Rough figures, taken from calculations and perturbed at random.

Approximate DFT (r2SCAN) binding energy of the complex (C_Si⁰ + H_i⁰ ⇌ (C_Si-H_i)⁰, energy cost of separating the pair) for the carbon-hydrogen pair (C_Si–H_i) in zinc-blende SiGe (ordered alloy structure) (remark: C_Si–H_i can rearrange into a lower defect; C_Si(0) can rearrange into a lower defect): 1.9 eV.
For the binding energy of the complex (P_C⁺ + Sc_Si⁰ ⇌ (P_C-Sc_Si)⁺, energy cost of separating the pair) of the phosphorus-scandium pair (P_C–Sc_Si) in 4H-SiC (P63mc), approximate DFT (r2SCAN) yields about 0.3 eV.
System: the carbon-oxygen pair (C_Si–O_i) in β-Si3N4 (remark: some electrons of C_Si–O_i(-6) may be the host's own; C_Si–O_i(-6) may not be converged; C_Si–O_i can rearrange into a lower defect; C_Si(-4) can rearrange into a lower defect; some electrons of C_Si(-4) may be the host's own; C_Si(-4) may not be converged; the host may rearrange around O_i(-2)); functional: approximate hybrid DFT (HSE06); binding energy of the complex (n-type limit, EF = Ec, energy cost of separating the pair): -1.84 eV.
The approximate hybrid DFT (HSE06) functional places the binding energy of the complex (n-type limit, EF = Ec, energy cost of separating the pair) for the magnesium-zinc pair (Mg_Ga–Zn_Ga) in ZB GaAs at -0.25 eV.
For the beryllium-iron pair (Be_Ga–Fe_Ga) in wurtzite GaN, the approximate hybrid DFT (HSE06) binding energy of the complex (Be_Ga⁰ + Fe_Ga⁰ ⇌ (Be_Ga-Fe_Ga)⁰, energy cost of separating the pair) is about 0.22 eV.
Note that the approximate hybrid DFT (HSE06) binding energy of the complex (p-type limit, EF = Ev, energy cost of separating the pair) for the gallium-vacancy pair (Ga_Al–V_N) in wurtzite AlN is 0.6 eV.
Based on approximate DFT (r2SCAN), the binding energy of the complex (Ga_Mg⁺ + H_i⁺ ⇌ (Ga_Mg-H_i)²⁺, energy cost of separating the pair) for the gallium-hydrogen pair (Ga_Mg–H_i) in MgO (Fm-3m) is estimated at about -0.3 eV.
What does approximate hybrid DFT (HSE06) give for the binding energy of the complex (C_S⁻ + H_i⁰ ⇌ (C_S-H_i)⁻, energy cost of separating the pair) of the carbon-hydrogen pair (C_S–H_i) in 2H-WS2? about 3.51 eV.
